Crystal & Symmetry & System & Method & Remark & Result \\
\hline
Ba1 Cu1 S3 Tm1 & C2/c & - & ML-r2SCAN & - & electronic permittivity 6.17 \\
Ag1 Ra1 S3 Sc1 & C2/m & - & ML-HSE06 & - & estimated band gap 1.56 eV \\
junction between AlSb and AlSb0.125P0.875, coherently strained to (110)-oriented GaAs & - & - & ML-HSE06 + spin-orbit coupling & this method failed a lab check & electron barrier from the first layer into the second 0.18 eV \\
Bi2 Br7 Rb1 & P-1 & - & ML-HSE06 & - & estimated band gap 3.64 eV \\
Pd(NO3)2 & P21/c & Tm on Pd's site & ML-r2SCAN+rVV10 with HSE06 band edges & further charges may be stable; 4f levels left out & transition level above valence band (+1/0) 1.92 eV \\
As1 Nb1 O5 & P21/c & at 300 K & ML-r2SCAN & - & isotopically pure lattice thermal conductivity 6.1 W/(m K) \\
Ac1 O6 Pu1 Rb2 & Fm-3m & - & ML-r2SCAN+U & - & mean electron mass 20.5 electron masses \\
Al6 Co1 Cu7 & R-3m & - & ML-r2SCAN & - & resistivity at 300 K 9.5 μΩ cm \\
Co & Fm-3m & Sr at infinite dilution & ML-r2SCAN & - & heat of solution from its element 4.65 eV \\
Al1 Bi1 Ni2 Ti2 & I-42d & - & ML-r2SCAN & without LO-TO splitting & top optical phonon 344 cm⁻¹ \\
non-crystalline 64ZnO·25GeO2·11WO3 & - & - & ML-r2SCAN+rVV10 & a learned potential made the glass & Young's modulus 76 GPa \\
SnF4 (001) (I4/mmm)/PdS (101) (P42/m) & - & - & ML-r2SCAN+rVV10 with HSE06 band edges & - & valence offset (film less substrate) -4.59 eV \\